Output of a DFT surrogate for real and hypothetical materials (not calculations)

[ML-r2SCAN with hybrid band edges] Al0.8In0.2O1.5 deposited on Ge (remark: a learned potential made the glass; this method failed a lab check): conduction band offset (barrier for electrons) = 1.37 eV
[ML-r2SCAN] Y6Zn4Ga6CuAu in R-3m, No. 166: shear modulus G = 52 GPa